Estimates, from a fitted model

Each compound, then its ML-estimated bandgap [electron-volts]
Cu3TaS3.8Se0.2 is 2.8
Au₇Ba₃O₁₅ is 2.0
MnP2O4 is 4.5
As₀.₀₂Sb₁.₉₈Te₃ is 0.26
RbCsTe₈As₂ is 1.0
BaSiSe₃ is 2.8
RbLaZn2Br2O3 (space group R32) is 5.2
BaH₂N₂ is 2.5
NaEuSiO4 is 3.5
monoclinic Pb₀.₁Cu₀.₉H₃C₂N₄ (space group P2₁/c, no. 14) is 3.2
AgCuIn₂Te₄ is 0.9
Ga₅GePb₄O₁₂ is 3.4
OsSi₂ is 0.9
CsGe5NO12 is 4.1
Cu₀.₃Ag₂.₇Te₂Au is 0.57
ordered Sr₀.₅Ba₀.₅Te is 3.3
C₂.₈Cl₀.₂N is 2.4
K₅CsTe₃ is 2.7
Rb₀.₅Na₀.₅YS₂ is 3.9
PtSO₃ is 2.7
Li₄BaS₃ is 4.1
Ba₃Gd₂P₃.₈₅Zr₀.₁₅S₁₆ is 3.3
As3C3MnNa is 1.7
Sr₂Co₀.₃Fe₀.₇Te₀.₉O₆ is 2.6